| formula | method | remark | electron barrier from AlAs into Zn0.6875Cd0.3125Se [eV] |
|---|---|---|---|
| AlAs/Zn0.6875Cd0.3125Se, strained to InP (001) | ML-HSE06 with spin–orbit coupling | this method failed a lab check | -0.41 |